Output of a DFT surrogate for possibly hypothetical materials

We ran ML-HSE06 on K₃Pd₃N₆ClO₇ (Pm-3m, #221) and found that its ε_∞ is 3.4.